# Machine-learning estimates for materials that may not exist (not calculations)

We ran ML-DFT-r2SCAN on monoclinic Se₅TeY₅ [C2/m] and found that its Re(ε) at 633 nm is 1.0.

We ran ML-DFT-r2SCAN on cubic MnRu₄Zr [F4̄3m] and found that its Re(ε) at 633 nm is -11.9.

We ran ML-DFT-r2SCAN on hexagonal BaNbS₃ [P6₃/mmc] and found that its Re(ε) at 633 nm is 8.2.

We ran ML-DFT-r2SCAN on trigonal Fe₈Hf₃Ta₂Zr₃ [P312] and found that its Re(ε) at 633 nm is 5.6.